Estimates for ideal, clean interfaces

{"compound": "Pnma Ni3B(010) on Fm-3m Pt(110)", "method": "ML-predicted r2SCAN+rVV10", "work of separation per unit area [J/m2]": 4.45}
{"compound": "C2/m Pt3Si(10-1) on C2/c BiO2(100)", "method": "ML-predicted r2SCAN+rVV10", "remark": "this method failed a lab check: work of separation", "work of separation per unit area [J/m2]": 1.56}
{"compound": "NbGa₃ (001) [I4/mmm] on a BiOI (001) [P4/nmm] substrate", "method": "ML-predicted r2SCAN+rVV10", "remark": "this method failed a lab check: work of separation", "work of separation per unit area [J/m2]": 0.44}
{"compound": "Pnma Ni2Si(101) on P63/mmc Cr2AlC(0001)", "method": "ML-predicted r2SCAN+rVV10", "work of separation per unit area [J/m2]": 4.76}
{"compound": "LaZn (110) [Pm-3m] on a Li₂Te (110) [Fm-3m] substrate", "method": "ML-predicted r2SCAN+rVV10", "remark": "this method failed a lab check: work of separation", "work of separation per unit area [J/m2]": 0.78}
{"compound": "Li (110) coating on Al₂O₃ (100) (β-gallia type)", "method": "ML-predicted r2SCAN+rVV10", "remark": "this method failed a lab check: a work of adhesion's change between two substrates", "interface separation energy [J/m2]": 0.9}
{"compound": "LuPd (100) [Pm-3m] on a K₂Te (110) [Fm-3m] substrate", "method": "ML-predicted r2SCAN+rVV10", "remark": "this method failed a lab check: work of separation", "work of separation per unit area [J/m2]": 0.79}
{"compound": "Fd-3m LaRh2(110) on P63/mcm Y5Ge3(10-10)", "method": "ML-predicted r2SCAN+rVV10", "work of separation per unit area [J/m2]": 3.12}
{"compound": "NbRh₃ (100) [Pm-3m] on a Ba₃In₂O₆ (001) [I4/mmm] substrate", "method": "ML-predicted r2SCAN+rVV10", "remark": "this method failed a lab check: work of separation", "work of separation per unit area [J/m2]": 1.85}
{"compound": "Im-3m Cs(110) on Fd-3m HfW2(110)", "method": "ML-predicted r2SCAN+rVV10", "work of separation per unit area [J/m2]": 1}
{"compound": "Fm-3m Th(100) on F-43m GaN(100)", "method": "ML-predicted r2SCAN+rVV10", "remark": "this method failed a lab check: work of separation", "work of separation per unit area [J/m2]": 4.82}
{"compound": "W(110) on B-ended MgB2(10−14) (aluminium diboride structure)", "method": "ML-predicted r2SCAN+rVV10", "remark": "this method has passed no lab check, and failed one on pairs that react", "interface separation energy [J/m2]": 3.55}
{"compound": "Pnma TlF3(101) on I41/a SrWO4(112)", "method": "ML-predicted r2SCAN+rVV10", "work of separation per unit area [J/m2]": 1.39}
{"compound": "Pm-3m LuPd(100) on Cmc21 K2Se3(010)", "method": "ML-predicted r2SCAN+rVV10", "remark": "this method failed a lab check: work of separation", "work of separation per unit area [J/m2]": 3.25}
{"compound": "Pm-3m HoMg(100) on Pnma Ba3GeO(010)", "method": "ML-predicted r2SCAN+rVV10", "remark": "this method failed a lab check: work of separation", "work of separation per unit area [J/m2]": 1.38}
{"compound": "Fm-3m Rb2S(110) on Fddd Sc2S3(001)", "method": "ML-predicted r2SCAN+rVV10", "work of separation per unit area [J/m2]": 0.78}